Surrogate-model predictions

At the ML-predicted r2SCAN+rVV10 level, the WC(11-20)/Dy$_{2}$O$_{2}$Te(101) interface (remark: this method failed a lab check: work of separation) shows a work of interfacial separation of 1.8 J m-2.

At the ML-predicted r2SCAN+rVV10 level, the ScPt(110)/Hf$_{5}$Ge$_{3}$(10-10) interface shows a work of interfacial separation of 3.4 J m-2.

At the ML-predicted r2SCAN+rVV10 level, the HfC(100)/RbTmS$_{2}$(10-11) interface (remark: this method failed a lab check: work of separation) shows a work of interfacial separation of 0.5 J m-2.

According to ML-predicted r2SCAN+rVV10, the tetragonal HfO$_{2}$(001)/LaAsTe(001) interface has a work of interfacial separation of 0.9 J m-2.

According to ML-predicted r2SCAN+rVV10, the NiSi$_{2}$(110)/CaGeN$_{2}$(110) interface (remark: this method failed a lab check: work of separation) has a work of interfacial separation of 1.6 J m-2.

At the ML-predicted r2SCAN+rVV10 level, the Mo$_{2}$N(101)/cubic CdS(110) interface (remark: this method failed a lab check: work of separation) shows a work of interfacial separation of 2.4 J m-2.

According to ML-predicted r2SCAN+rVV10, the Ba$_{2}$ZnO$_{3}$(001)/Sr$_{3}$As$_{4}$(110) interface has a work of interfacial separation of 1.2 J m-2.

At the ML-predicted r2SCAN+rVV10 level, the V$_{2}$AlC(0001)/Hf$_{2}$Te(001) interface shows a work of interfacial separation of 2.7 J m-2.

At the ML-predicted r2SCAN+rVV10 level, the PtTe(0001)/hexagonal CdS(11-20) interface (remark: this method failed a lab check: work of separation) shows a work of interfacial separation of 0.3 J m-2.

According to ML-predicted r2SCAN+rVV10, the YPt$_{3}$(100)/Sn(101) interface has a work of interfacial separation of 3.3 J m-2.

According to ML-predicted r2SCAN+rVV10, Im-3m Li(100) on P42/mnm CoGa3(001) has a work of interfacial separation of 2.2 J m-2.

According to ML-predicted r2SCAN+rVV10, the LiPd(10-10)/Cu$_{2}$CdGeTe$_{4}$(001) interface (remark: this method failed a lab check: work of separation) has a work of interfacial separation of 1.6 J m-2.

At the ML-predicted r2SCAN+rVV10 level, the Ca$_{2}$Ta$_{2}$O$_{7}$(110)/LiI(110) interface shows a work of interfacial separation of 0.5 J m-2.

According to ML-predicted r2SCAN+rVV10, the VIr$_{3}$(110)/Ag(100) interface has a work of interfacial separation of 3.2 J m-2.

At the ML-predicted r2SCAN+rVV10 level, the BaH$_{2}$(100)/tetragonal PbTiO$_{3}$(100) interface shows a work of interfacial separation of 1.9 J m-2.

At the ML-predicted r2SCAN+rVV10 level, the TiS$_{2}$(0001)/MgGeP$_{2}$(101) interface shows a work of interfacial separation of 0.7 J m-2.

At the ML-predicted r2SCAN+rVV10 level, the Ti$_{5}$Si$_{3}$(0001)/Na$_{3}$P(0001) interface (remark: this method failed a lab check: work of separation) shows a work of interfacial separation of 1.3 J m-2.

At the ML-predicted r2SCAN+rVV10 level, the HfTe$_{5}$(010)/Gd$_{2}$BiO$_{2}$(101) interface shows a work of interfacial separation of 1 J m-2.

At the ML-predicted r2SCAN+rVV10 level, the VN(100)/PdSb$_{2}$(100) interface shows a work of interfacial separation of 1.1 J m-2.

At the ML-predicted r2SCAN+rVV10 level, the interface between TiAl(101) and TiAl-terminated Ti$_{3}$AlN(001) (antiperovskite type) (remark: this method has passed no lab check, and failed one on pairs that react) shows a work of separation (WoS) of 3.1 J m-2.

At the ML-predicted r2SCAN+rVV10 level, the Hf$_{5}$Ge$_{3}$(10-10)/Sr$_{2}$ZnN$_{2}$(001) interface (remark: this method failed a lab check: work of separation) shows a work of interfacial separation of 1.8 J m-2.

According to ML-predicted r2SCAN+rVV10, the Pt$_{3}$Si(10-1)/Sb$_{2}$S$_{3}$(100) interface (remark: this method failed a lab check: work of separation) has a work of interfacial separation of 1.2 J m-2.

At the ML-predicted r2SCAN+rVV10 level, Pa-3 CuS2(100) on Fm-3m ScSe(100) shows a work of interfacial separation of 2 J m-2.

At the ML-predicted r2SCAN+rVV10 level, the Zr$_{2}$InN(0001)/YSi(001) interface shows a work of interfacial separation of 2.7 J m-2.

At the ML-predicted r2SCAN+rVV10 level, P-43m Cu3VS4(100) on Ima2 Ca2Al2O5(110) shows a work of interfacial separation of 1.1 J m-2.

According to ML-predicted r2SCAN+rVV10, the Y$_{4}$C$_{5}$(110)/RbDyO$_{2}$(10-14) interface (remark: this method failed a lab check: work of separation) has a work of interfacial separation of 1.2 J m-2.

According to ML-predicted r2SCAN+rVV10, the Cu(111)/NdZn(111) interface has a work of interfacial separation of 2.6 J m-2.

At the ML-predicted r2SCAN+rVV10 level, Fm-3m LaMg3(110) on Pm-3m VTc(110) shows a work of interfacial separation of 3 J m-2.

At the ML-predicted r2SCAN+rVV10 level, the PaAs$_{2}$(001)/Ag$_{2}$SO$_{4}$(011) interface (remark: this method failed a lab check: work of separation) shows a work of interfacial separation of 1.4 J m-2.

According to ML-predicted r2SCAN+rVV10, Fm-3m HfC(100) on Pm-3m Cu3Au(100) has a work of interfacial separation of 2.7 J m-2.

At the ML-predicted r2SCAN+rVV10 level, the Ti(10-10)/bcc W(110) interface shows a work of interfacial separation of 5.9 J m-2.

According to ML-predicted r2SCAN+rVV10, the V$_{3}$B$_{2}$(100)/Pd$_{4}$S(100) interface has a work of interfacial separation of 4.7 J m-2.